| Formula | Method | Remark | Work of separation [J/m²] |
|---|---|---|---|
| 2L-InSBr | ML-r2SCAN+rVV10 | this method failed a lab check | 0.204 |
| 2L-SrI2 | ML-r2SCAN+rVV10 | this method failed a lab check | 0.180 |
| bilayer GaAgCl4 | ML-r2SCAN+rVV10 | this method failed a lab check | 0.192 |
| 2L-CrI3 | ML-r2SCAN+rVV10 | this method failed a lab check | 0.212 |